These calculated values have been blurred a little, so none is exact

{"compound": "gallium(III) nitride", "space_group": "P6_3mc, #186", "system": "migration of the Na interstitial, wurtzite, +1 charge state", "method": "approximate HSE06 hybrid DFT", "E_mig along [0 0 1] [eV]": 2.89}
{"compound": "magnesia", "space_group": "Fm-3m, #225", "system": "migration of the Ag interstitial, rock-salt, +1 charge state", "method": "approximate HSE06 hybrid DFT", "energy barrier for three-dimensional migration [eV]": 0.16}
{"compound": "carborundum", "space_group": "P6_3mc, #186", "system": "migration of the Sn interstitial, 4H, neutral", "method": "approximate r2SCAN meta-GGA", "remark": "r2SCAN's barrier changed by +0.55 eV from the smaller supercell to the larger, so it may not be converged in the cell's size", "migration barrier within the (0 0 1) plane [eV]": 3.05}
{"compound": "boron monoarsenide", "space_group": "F-43m, #216", "system": "migration of the Mn interstitial, zinc-blende, neutral, unpaired electrons: 3", "method": "approximate HSE06 hybrid DFT", "energy barrier for three-dimensional migration [eV]": 1.4}
{"compound": "yttrium aluminum garnet", "space_group": "Ia-3d, #230", "system": "migration of the W interstitial, garnet, +2 charge state, unpaired electrons: 2", "method": "approximate HSE06 hybrid DFT", "energy barrier for three-dimensional migration [eV]": 1.26}
{"compound": "zirconium orthosilicate", "space_group": "I4_1/amd, #141", "system": "migration of the P interstitial, zircon-type, -1 charge state", "method": "approximate HSE06 hybrid DFT", "E_mig along [0 0 1] [eV]": 0.41}
{"compound": "aluminium", "space_group": "Fm-3m, #225", "system": "migration of the He interstitial, fcc", "method": "approximate r2SCAN meta-GGA", "energy barrier for three-dimensional migration [eV]": 0.24}
{"compound": "scandium(III) oxide", "space_group": "Ia-3, #206", "system": "migration of the Hf interstitial, bixbyite, +2 charge state, unpaired electrons: 2", "method": "approximate r2SCAN meta-GGA", "energy barrier for three-dimensional migration [eV]": 2.56}